Learned estimates of DFT results for possibly hypothetical materials (not first-principles results):

compound & functional & hole barrier from AlInN2 into Si [eV] \\
\hline
AlInN2(010) [wurtzite (10-10)]/Si(110) heterojunction & ML-r2SCAN+rVV10 with HSE06 band edges & -1.57 \\